Estimates, from a fitted model

For each compound: ML-estimated thermal conductivity k [W/(cm K)]; ML-estimated heat of formation [eV atom⁻¹]; ML-estimated volume per atom [Å³]
Pb₄Se₃ | 0.0086, -0.40, 29.3
orthorhombic NaLaCO₄ [Pcca] | 0.0217, -2.66, 13.14
Na2CaCdSb2 | 0.0107, -0.65, 27.7
Zr₂Os₁₂As₇ | 0.065, -0.19, 15.03
Sm₂CaAl₂O₇ | 0.0326, -3.65, 11.19
GaSiAgS4 | 0.0086, -0.76, 21.4
cubic Cu₃NbS₁.₈₈Se₂.₁₂ [P-43m] | 0.0300, -0.64, 21.3
Zr₂S₃ | 0.141, -1.83, 20.1
Tm₆W₂O₁₅ | 0.0185, -3.43, 12.46
ScAgSe₂ | 0.0108, -1.24, 22.1
BaLiAl₀.₉Sc₀.₁F₆ | 0.0252, -3.92, 12.83
Zn₀.₅₀₄Cu₀.₃₃₆Be₀.₀₄Mg₀.₁₂O | 0.0365, -1.65, 11.31
HfFeSb | 0.100, -0.50, 18.41
Sr₃CrP₅ | 0.0167, -0.97, 23.0
Mg0.94Hg0.06Cl2 | 0.0290, -2.13, 22.6
Mg₃SeO₆ | 0.0442, -2.30, 10.82